Estimated by a model fitted to DFT

ML-estimated r²SCAN+rVV10 predicts that P4/mcc TaTe4(100) on Pnma SrCaSi(100) (remark: this method failed a lab check: work of separation) has an interface separation energy of 1.55 J/m².
ML-estimated r²SCAN+rVV10 predicts that Pnma NiSi(001) on P63/mmc Zr(10-10) has an interface separation energy of 5.4 J/m².